Approximate values from a learned model for materials that may not exist (not simulated directly)

an ML model of a dielectric-dependent hybrid+SOC run on YInO3/KNbO3 on LaScO3(001) (remark: this method failed a lab check) finished: conduction band offset ΔEc (positive if lower in YInO3) = -1.82 eV
ML-r2SCAN run on CuPd7S8 in P1 finished: average linear thermal expansion coefficient at 300 K = 7.2 ppm/K
ML-r2SCAN run on TiGeRu2O8 in C2, temperature: 300 finished: directionally averaged lattice thermal conductivity κl at 300 K for a monoisotopic composition (Peierls–Boltzmann equation, r2SCAN) = 16.0 W/m·K
ML-r2SCAN+rVV10 with HSE06 band edges run on MgCd4S5 in I-4, Li_Mg center, at the allowed chemical potentials that minimize its formation energy (remark: further charges may be stable) finished: E_form (EF at midgap) = 0.35 eV
ML-r2SCAN run on crystalline HfVN2 deposited on a-ZrO2, interfacial oxygen 2 nm⁻² (remark: a learned potential made the glass; this method failed a lab check) finished: gate electrode EWF = 3.80 eV
ML-r2SCAN run on SrZn(SO4)2 in R-3 finished: average linear thermal expansion coefficient at 300 K = 15.6 ppm/K
ML-r2SCAN run on Ca4Zr4Ge7ReO28 in P1 finished: shear elastic modulus = 46.6 GPa
ML-r2SCAN run on SrAg4As2 in R-3m finished: average linear thermal expansion coefficient at 300 K = 22.1 ppm/K
ML-r2SCAN+rVV10 run on LiAcCd2Te4 in P3m1 finished: formation energy per atom = -1.02 eV per atom
ML-r2SCAN with HSE06 band edges run on BaCoP2O7 in P21/c, V_O center (remark: further charges may be stable) finished: ε(0/+) − Ev = 1.90 eV
ML-r2SCAN run on CoSn2 on AlP(110) finished: interfacial energy γ = 0.96 J/m^2
ML-r2SCAN+rVV10 run on SrPb4S5 in Immm finished: effective mass of electrons = 0.250 m_0
ML-r2SCAN run on Cu3RuF8 in C2 finished: shear elastic modulus = 14.2 GPa
ML-r2SCAN run on TiH2 deposited on AlSb(110) finished: interfacial energy γ = 1.11 J/m^2
ML-r2SCAN run on GeZrTiBiOx glass (Ge:Zr:Ti:Bi = 52:29:12:7) (remark: a learned potential made the glass) finished: static dielectric constant = 12.9
ML-r2SCAN run on Ag3NbO4 in C2/c finished: effective mass of electrons = 0.89 m_0
an ML model of a dielectric-dependent hybrid+SOC run on interface of KTaO3 with Ca0.5Pb0.5SnO3 on BaTiO3(001) (remark: this method failed a lab check) finished: valence band offset ΔEv (positive if lower in Ca0.5Pb0.5SnO3) = -0.81 eV
ML-r2SCAN+rVV10 run on Ti3B4(001) with an Al(111) overlayer (remark: this method failed a lab check) finished: interface separation energy = 2.95 J/m^2
ML-r2SCAN+U and HSE06 run on HoNbO3 in Pca21 finished: static k value = 14.5
ML-r2SCAN run on RuGa in P213, Ru/Ga site exchange, charge: 0 finished: formation energy of a close antisite pair = 1.37 eV
ML-HSE06 run on wurtzite-derived Zn2PN3, P_Zn center (remark: further charges may be stable) finished: ε(0/+) − Ev = 3.34 eV
ML-HSE06 run on Sr8FeNb6O24 in C2/m finished: ion-clamped dielectric constant = 4.52
ML-HSE06+D3 run on ScAs3Se6 in P-6 finished: predicted electronic band gap = 1.23 eV
ML-r2SCAN run on Mg4BeZn2Hg2Te9 in P3, at 300 K finished: isotopically pure lattice thermal conductivity = 2.04 W/m·K
ML-r2SCAN run on AgLiSe in P4/nmm, 300 K finished: isotopically pure lattice thermal conductivity = 0.85 W/m·K
ML-r2SCAN run on Na4MoO5 in P21/c finished: effective mass of electrons = 8.2 m_0
an ML model of the study of adsorption in HSE06 (starting from r2SCAN's structures) run on Y2Mo3O12 in Pbcn, (100) surface finished: E_ads of OH (HSE06) = 2.41 eV
ML-r2SCAN with HSE06's shift run on TeBiOx glass (Te:Bi = 85:15) (remark: a learned potential made the glass; this method failed a lab check) finished: predicted optical gap E_opt from Tauc extrapolation = 3.57 eV
ML-r2SCAN with HSE06 band edges run on CaNb2S6 in C2/m, Li_Ca center, at the allowed chemical potentials that minimize its formation energy (remark: further charges may be stable) finished: E_form (EF at midgap) = 0.54 eV
ML-r2SCAN run on In3Sn on amorphous HfO2 (remark: a learned potential made the glass; this method failed a lab check) finished: gate electrode EWF = 4.03 eV
ML-HSE06+SOC run on AlAs0.375Sb0.625/In0.4375Al0.5625As0.9375Sb0.0625 on In0.875Ga0.125P(110) (remark: this method failed a lab check) finished: conduction band offset ΔEc (positive if lower in AlAs0.375Sb0.625) = -0.09 eV
ML-r2SCAN+rVV10 run on GaS(0001) with a ZnSe(110) overlayer (remark: this method failed a lab check) finished: interface separation energy = 0.21 J/m^2